Estimated by a model fitted to DFT

La₂O₂S(0001)/Bi₂Se₃(0001) interface by ML-r2SCAN+rVV10 → ideal work of separation (W_sep) 0.4 J m⁻²
Fm-3m NiSi2(110) on I4/mmm Y2BiO2(103) by ML-r2SCAN+rVV10 → ideal work of separation (W_sep) 1.2 J m⁻²